the Ag (111)–MoTe<sub>2</sub> monolayer interface was studied in ML-r2SCAN+rVV10 with HSE06 band edges (remark: this method failed a lab check), where its n-type Schottky barrier equals 0.42 eV.

the VSe<sub>2</sub>–ZrSe<sub>2</sub> monolayer interface was studied in ML-r2SCAN+rVV10 with HSE06 band edges (remark: this method failed a lab check), where its n-type Schottky barrier equals 0.36 eV.

monolayer phosphorene on Ir(100) was studied in ML-r2SCAN+rVV10 with HSE06 band edges (remark: this method failed a lab check), where its n-type Schottky barrier equals 0.28 eV.

Within ML-r2SCAN+rVV10 with HSE06 band edges, monolayer ZrS2 on 1T-TaS2 (remark: this method failed a lab check) is found to have an n-type Schottky barrier of 0.35 eV.